Surrogate-model predictions

crystal, theory, remark, work of separation [J/m²]
cubic Pb(100)/SiO₂(100) [P4₁2₁2] interface, ML-predicted r²SCAN+rVV10, this method failed a lab check: work of separation, 1.44
cubic Cu(100)/cubic NdTe(100) interface, ML-predicted r²SCAN+rVV10, -, 1.62
tetragonal AlInAs₂(001) [zincblende (100)]/tetragonal Cu₂ZnSnSe₄(001) interface, ML-predicted r²SCAN+rVV10, -, 1.79
Pm-3m LaZn(100) on Pnnm In4Se3(100), ML-predicted r²SCAN+rVV10, this method failed a lab check: work of separation, 2.27
orthorhombic SrCaSi(001)/rhombohedral Y₆WO₁₂(112̄0) interface, ML-predicted r²SCAN+rVV10, -, 1.52
cubic ScPt(110)/cubic LiBr(110) interface, ML-predicted r²SCAN+rVV10, this method failed a lab check: work of separation, 0.58
cubic Rb₂Se(111)/monoclinic ScAl₃N₄(010) [wurtzite (11-20)] interface, ML-predicted r²SCAN+rVV10, -, 0.55
P-62m TaN(10-11) on P2/c Lu2WO6(001), ML-predicted r²SCAN+rVV10, this method failed a lab check: work of separation, 2.46
orthorhombic BaAg₂(011)/tetragonal CuInSe₂(101) interface, ML-predicted r²SCAN+rVV10, this method failed a lab check: work of separation, 1.23
cubic LiI(100)/cubic PtP₂(100) interface, ML-predicted r²SCAN+rVV10, -, 0.58
hexagonal GaN(112̄0)/orthorhombic Na₂PtO₂(001) interface, ML-predicted r²SCAN+rVV10, -, 0.88
P63/mmc Mg(10-11) on Fd-3m MgAl2O4(110), ML-predicted r²SCAN+rVV10, this method failed a lab check: work of separation, 1.27
F-43m InP(100) on Pa-3 ZnSe2(100), ML-predicted r²SCAN+rVV10, -, 0.69
hexagonal LaGa₂(0001)/hexagonal WSe₂(0001) interface, ML-predicted r²SCAN+rVV10, this method failed a lab check: work of separation, 1.25
Sr(111) on ZnWO4(010) (wolframite structure), ML-predicted r²SCAN+rVV10, this method failed a lab check: a work of adhesion's change between two substrates, 1.63
monoclinic ZrTe₃(001)/monoclinic CoGe(110) interface, ML-predicted r²SCAN+rVV10, -, 1.13